Estimates from a network trained on simulations for known or invented materials.

crystal, symmetry, system, theory, remark, result
Ir8PdPt6, "C2/m, No. 12", -, ML-DFT (r2SCAN), -, predicted band gap 0.00 eV
Mg4Bi2Se6O25, "P-3, No. 147", -, ML-DFT (r2SCAN), without LO-TO splitting, maximum zone-center phonon frequency (no LO-TO splitting) 955 cm-1
"a-Al2O3 with a crystalline Hf3WC4 overlayer, with 4.5 O/nm² at the interface", -, -, ML-DFT (r2SCAN), a learned potential made the glass; this method failed a lab check, effective work function 3.89 eV
Si0.44La0.43Al0.13O1.72 glass, -, -, an ML model of a learned potential, -, density (d) 4.32 g/cm^3
Sc5OIr4, "I4/m, No. 87", -, ML-DFT (r2SCAN), -, modulus of rigidity 77 GPa
MgHf4Ru5, "P4/mmm, No. 123", (115) facet, ML-RPBE, -, "OH adsorption energy using the revised PBE functional of Hammer, Hansen and Nørskov -1.46 eV"
GeIrSe, P21, Au on Se's site, ML-r2SCAN with HSE06 band edges, further charges may be stable, charge-state transition level (0/−1) referenced to the VBM 0.33 eV
In0.625Al0.375As0.9375Sb0.0625/In0.0625Al0.9375As0.5Sb0.5 interface on a (001) InP substrate, -, -, ML-HSE06 + spin-orbit coupling, this method failed a lab check, CBO (In0.0625Al0.9375As0.5Sb0.5 relative to In0.625Al0.375As0.9375Sb0.0625) 0.62 eV
NaInPo2, "I-42d, No. 122", -, ML-r2SCAN+rVV10, -, ε(0) 11.3
SrGeO3/K0.5Ag0.5TaO3 interface on a (001) SrTiO3 substrate, -, -, an ML model of a dielectric-dependent hybrid + spin-orbit coupling, this method failed a lab check, CBO (K0.5Ag0.5TaO3 relative to SrGeO3) 1.40 eV
TeO3, Cmcm, -, ML-DFT (r2SCAN), -, ε(0) 10.3
a-Tm0.9Zn0.1O1.45/4H-SiC stack, -, -, ML-r2SCAN with hybrid band edges, a learned potential made the glass; this method failed a lab check; 4f levels left out, CBO (Tm0.9Zn0.1O1.45 relative to 4H-SiC) -0.17 eV
ZnCo(VO4)(OH), "P-1, No. 2", -, ML-r2SCAN+U and HSE06, -, ε(0) 9.2
Ge12Ir3Si, "Pmmm, No. 47", -, ML-DFT (r2SCAN), -, unscreened plasma frequency 3.23 eV
ErNiSb(110)/Ga4GeO8(20-1) heterojunction, -, -, ML-r2SCAN+rVV10 with HSE06 band edges, 4f levels left out, VBO (ErNiSb relative to Ga4GeO8) 4.07 eV
In0.125Ga0.875As0.125Sb0.875/AlAs on GaSb(001), -, -, ML-HSE06 + spin-orbit coupling, this method failed a lab check, VBO (In0.125Ga0.875As0.125Sb0.875 relative to AlAs) 0.80 eV